Predictions of a model fitted to DFT for materials that may not exist.

| Crystal | Theory | Remark | Predicted optical gap E_opt from Tauc extrapolation [eV] |
|---|---|---|---|
| amorphous Zr oxynitride with 16% N | ML-r2SCAN with HSE06's shift | a learned potential made the glass; this method failed a lab check | 3.73 |
| amorphous Si28Se56Te16 | ML-r2SCAN with HSE06's shift | a learned potential made the glass; this method failed a lab check | 1.74 |
| melt-quenched amorphous 36.6Ta2O5·47.3GeO2·16La2O3 | ML-r2SCAN with HSE06's shift | a learned potential made the glass; this method failed a lab check | 5.02 |
| amorphous Hf70Ti30 oxynitride with 10% N | ML-r2SCAN with HSE06's shift | a learned potential made the glass; this method failed a lab check | 3.75 |